Estimated by a model fitted to DFT

According to ML-r2SCAN meta-GGA, Pdᵢ diffusion in bulk 2H-WS₂ (P6₃/mmc) (q=+2) has a migration barrier of 0.95 eV.

According to estimated HSE06 hybrid DFT, Moᵢ diffusion in diamond-cubic C (Fd-3m) (q=+1) has a migration barrier of 3.09 eV.

According to ML-predicted HSE06 hybrid DFT, the complex formed by phosphorus substituting for sulfur and antimony substituting for zinc in sphalerite (ZnS) has a binding energy (positive if they attract) (P_S(-1) + Sb_Zn(-1) → P_S–Sb_Zn(-2)) of -0.11 eV.

According to ML-estimated HSE06 hybrid DFT, the complex formed by aluminum substituting for zirconium and rhenium substituting for hafnium in ZrHfO₄ (Pc) (alloy with ordered site occupancy) has a binding energy (positive if they attract) (Al_Zr(-1) + Re_Hf(-4) → Al_Zr–Re_Hf(-5)) of -0.28 eV.

At the ML-predicted HSE06 hybrid DFT level, S on O's site next to Zr on In's site in bixbyite In2O3 (Ia-3) (remark: shallow levels aren't counted) shows a transition level above valence band (+5/+3) of 0.56 eV.

At the ML-predicted r2SCAN meta-GGA level, Cuᵢ diffusion in θ-Al₂O₃ (C2/m) (q=0) shows a migration barrier of 0.15 eV.

According to estimated HSE06 hybrid DFT, the complex formed by zinc substituting for silicon and a vacant nitrogen site in β-Si₃N₄ has a binding energy (positive if they attract) (Zn_Si(-2) + v_N(0) → Zn_Si–v_N(-2)) of 1.5 eV.

According to surrogate HSE06 hybrid DFT, the complex formed by boron substituting for silicon and potassium substituting for silicon in Si₂N₂O (Cmc2₁) has a binding energy (positive if they attract) (B_Si(0) + K_Si(+1) → B_Si–K_Si(+1)) of 1.72 eV.

At the ML-predicted HSE06 hybrid DFT level, Wᵢ diffusion in tetragonal SnO (P4/nmm) (q=+3) shows a migration barrier of 1.34 eV.

At the ML-HSE06 hybrid DFT level, the complex formed by arsenic substituting for lanthanum and the nickel interstitial in A-La₂O₃ (remark: shallow levels aren't counted) shows a transition level above valence band (-2/-4) of 4.4 eV.

According to ML-HSE06 hybrid DFT, the complex formed by titanium substituting for zinc and the nickel interstitial in zinc-blende ZnTe has a binding energy (positive if they attract) (Fermi level at the conduction band's bottom) of 0.3 eV.

According to surrogate HSE06 hybrid DFT, the complex formed by magnesium substituting for gallium and a vacant nitrogen site in wurtzite GaN (P6₃mc) has a binding energy (positive if they attract) (Mg_Ga(-1) + v_N(+3) → Mg_Ga–v_N(+2)) of 1.63 eV.